Estimated by a model fitted to DFT

formula & functional & remark & work of separation [J/m²] \\
\hline
C2/m Nb6C5(11-1) on Fm-3m Pt(111) & ML-predicted r2SCAN+rVV10 & - & 4.43 \\
Fm-3m Cu(110) on Pm-3m TiTc(100) & ML-predicted r2SCAN+rVV10 & - & 3.81 \\
trigonal titanium diselenide (0001) on L12 HfIr$_3$(111) & ML-predicted r2SCAN+rVV10 & - & 1.81 \\
fcc palladium(111) on tetragonal Rb$_2$HgO$_2$(001) & ML-predicted r2SCAN+rVV10 & this method failed a lab check: work of separation & 0.43 \\
orthorhombic ZrPtGe(100) on titanium disilicide (001) (Cmcm) & ML-predicted r2SCAN+rVV10 & - & 3.27 \\
C15 HfMo$_2$(111) on hexagonal niobium disilicide (0001) & ML-predicted r2SCAN+rVV10 & - & 5.08 \\
Pnma LaYO3(100) on F-43m CdSe(110) & ML-predicted r2SCAN+rVV10 & - & 1.1 \\
hexagonal cobalt(0001) on cubic MgSe$_2$(100) & ML-predicted r2SCAN+rVV10 & this method failed a lab check: work of separation & 1.62 \\
cubic Co$_2$MnSi(110) on monoclinic titanium trisulfide (10$\bar{1}$) & ML-predicted r2SCAN+rVV10 & this method failed a lab check: work of separation & 1.8 \\
hexagonal Nb$_4$AlC$_3$(0001) on tetragonal pentamolybdenum trisilicide (101) & ML-predicted r2SCAN+rVV10 & - & 4.42 \\
hexagonal tungsten carbide (10$\bar{1}$1) on tetragonal silver gallium sulfide (110) & ML-predicted r2SCAN+rVV10 & this method failed a lab check: work of separation & 2.25 \\
cubic cobalt aluminide (110) on cubic barium stannate (100) & ML-predicted r2SCAN+rVV10 & this method failed a lab check: work of separation & 2.26 \\
P6/mmm NbAu2(11-20) on Fm-3m Co2MnGa(100) & ML-predicted r2SCAN+rVV10 & - & 4.07 \\
bcc cesium(111) on rhombohedral Bi$_2$Te$_2$Se(0001) & ML-predicted r2SCAN+rVV10 & this method failed a lab check: work of separation & 0.6 \\
orthorhombic Ir$_2$Si(010) on kesterite CZTS(001) & ML-predicted r2SCAN+rVV10 & this method failed a lab check: work of separation & 1.76 \\
L12 ThRh$_3$(110) on tetragonal copper gallium telluride (110) & ML-predicted r2SCAN+rVV10 & this method failed a lab check: work of separation & 2.68 \\
P-6m2 ZrTe(10-10) on Pna21 ZnCl2(100) & ML-predicted r2SCAN+rVV10 & this method failed a lab check: work of separation & 0.35 \\
tetragonal molybdenum dioxide (001) on cubic sodium selenide (110) & ML-predicted r2SCAN+rVV10 & this method failed a lab check: work of separation & 0.96 \\
Pm-3m BaMoO3(100) on Pbam Bi2Al4O9(001) & ML-predicted r2SCAN+rVV10 & this method failed a lab check: work of separation & 1.11 \\
perovskite yttrium scandate (001) on tetragonal AlInP$_2$(100) [zincblende (110)] & ML-predicted r2SCAN+rVV10 & - & 2.11 \\
tetragonal Zr$_3$Ge(100) on fcc palladium(111) & ML-predicted r2SCAN+rVV10 & - & 4.63 \\
hexagonal LiPd(10$\bar{1}$1) on rhombohedral nickel carbide (01$\bar{1}$2) & ML-predicted r2SCAN+rVV10 & - & 2.9 \\
Pcca BiGaO3(100) on P42/nmc ZrO2(001) & ML-predicted r2SCAN+rVV10 & - & 1.75 \\
cubic HfRu(111) on hexagonal Pm(0001) & ML-predicted r2SCAN+rVV10 & - & 3.49 \\
tetragonal molybdenum disilicide (110) on cubic calcium(111) & ML-predicted r2SCAN+rVV10 & - & 2.15 \\
bcc lithium(110) on fcc nickel(100) & ML-predicted r2SCAN+rVV10 & - & 2.51 \\
cubic Ta$_3$Al$_2$C(100) on hexagonal tantalum disulfide (0001) & ML-predicted r2SCAN+rVV10 & - & 1.92 \\
fcc gold(100) on rutile ruthenium dioxide (110) & ML-predicted r2SCAN+rVV10 & - & 1.25 \\
silica(001) (I$\bar{4}$2d) on hexagonal cadmium sulfide (11$\bar{2}$0) & ML-predicted r2SCAN+rVV10 & - & 1.14 \\
Fm-3m Rh(100) on R3m MoS2(0001) & ML-predicted r2SCAN+rVV10 & this method failed a lab check: work of separation & 1.99 \\
tetragonal PdHg(101) on orthorhombic Nb$_5$B$_6$(010) & ML-predicted r2SCAN+rVV10 & - & 3.33 \\
molybdenum(110)/palladium silicide (11$\bar{2}$1) (Fe2P structure) stack & ML-predicted r2SCAN+rVV10 & this method has passed no lab check, and failed one on pairs that react & 3.97 \\